UPd3Br2O8 [Pnma] | ML-r2SCAN+rVV10 | shear modulus μ 32.3 GPa
crystalline NbTaC2 on top of amorphous Al2O3, with 2 O/nm² at the interface | ML-r2SCAN (remark: a learned potential made the glass) | rigid work of separation 2.75 J/m²
a-Hf–B–Al–O–N (24.5 at.% Hf, 10.2 at.% B, 6.1 at.% Al, 30.8 at.% O and 28.4 at.% N) | ML-r2SCAN with HSE06's shift (remark: a learned potential made the glass; this method failed a lab check) | predicted optical gap E_opt from Tauc extrapolation 3.61 eV
P21/c TaON(100) on Pna21 MgGeN2(100) | ML-r2SCAN+rVV10 (remark: this method failed a lab check) | ideal work of separation 3.02 J/m²
K2LiInF6 [Fm-3m], missing In atom | ML-HSE06 (remark: further charges may be stable) | (0/1-) defect level above the top of the valence band 2.30 eV
TiAl(101) on MgWO4(010) (wolframite structure) | ML-r2SCAN+rVV10 (remark: this method failed a lab check) | ideal work of separation 1.21 J/m²
(0001) CaBe4CN2 surface [P-3m1], from the bulk band edges | ML-HSE06 | ionisation energy 2.87 eV
(111) BaV2B2O9 surface [Pnna] | ML-r2SCAN+rVV10 | ionisation energy 7.32 eV
a-GaSbS (atomic ratio Ga:Sb:S = 31:9:60) | ML-r2SCAN with HSE06's shift (remark: a learned potential made the glass; this method failed a lab check) | predicted optical gap E_opt from Tauc extrapolation 2.16 eV
(110) TiFeRe2 surface [Fm-3m] | ML-RPBE | adsorption energy of CH3 calculated with the RPBE functional 0.13 eV
PaNb7B8O32 [I-42m] | ML-r2SCAN | m_h* 3.19 mₑ
C14H28CoSb2O12 [P-1], (100) surface, from the bulk band edges | ML-HSE06 | ionisation energy 5.89 eV
amorphous Ga23Ge10Se67 | ML-r2SCAN+D3 (remark: a learned potential made the glass) | predicted band gap E_g excluding band-tail states 1.63 eV
Zn3P2S8 [P-4n2], P and S on each other's sites, charge: 0 | ML-r2SCAN | energy cost of swapping two nearby atoms 4.22 eV
AuCu/GaP(100) interface | ML-r2SCAN | energy per unit interface area 0.85 J/m²
Ba2ZrO4(001) (I4/mmm) with a RuGa2(010) (Fddd) overlayer | ML-r2SCAN+rVV10 with HSE06 band edges | band offset VBM(RuGa2) − VBM(Ba2ZrO4) 3.24 eV
Cd(0001) on InTaO4(010) (wolframite structure) | ML-r2SCAN+rVV10 with HSE06 band edges | Φ_Bn 1.85 eV
GaMoTeO5 [P21/c] | ML-r2SCAN+rVV10 | predicted energy gap 1.41 eV
a-Te–Ba–O (26.5 at.% Te, 10.3 at.% Ba and 63.2 at.% O) | ML-r2SCAN (remark: a learned potential made the glass) | zero-frequency dielectric constant 16.5
Mg3In6Sn2 [P1] | ML-r2SCAN | compression modulus 42.8 GPa
Po3Bi4As4Pd2S11 [C2] | ML-r2SCAN+rVV10 | predicted energy gap 0.66 eV
(100) Na4MoO5 surface [I4/m], from the bulk band edges | ML-HSE06 | ionisation energy 5.37 eV
GaAs/Si0.71875Ge0.28125 on Si(001) | ML-HSE06+SOC (remark: this method failed a lab check) | band offset VBM(GaAs) − VBM(Si0.71875Ge0.28125) 0.22 eV
KLaAlNbO6 [F-43m] | ML-r2SCAN | static relative permittivity 34.8
HfNi2Ga/Si(111) interface | ML-r2SCAN | energy per unit interface area 0.01 J/m²
AlAs0.4375Sb0.5625/In0.0625Al0.6875Ga0.25Sb heterostructure (substrate: GaSb(110)) | ML-HSE06+SOC (remark: this method failed a lab check) | band offset CBM(In0.0625Al0.6875Ga0.25Sb) − CBM(AlAs0.4375Sb0.5625) 0.21 eV
Ca2Cu3Ga2 [C2/m] | ML-r2SCAN | ω_p 4.48 eV
(010) RuGe surface [P21/c] | ML-r2SCAN | WF 4.75 eV
(311) Si3BP5 surface [P222] | ML-r2SCAN+rVV10 | specific surface energy 1.19 J/m²
Zn6H16Cl4N4Sn [P21/c] | ML-r2SCAN+rVV10 | electron effective mass m* 0.87 mₑ
ZnRuCoGa2 [I-4m2] | ML-r2SCAN | predicted energy gap 0.00 eV
Hf2Mn3Co2SiGe8 [Pm] | ML-r2SCAN | ω_p 2.13 eV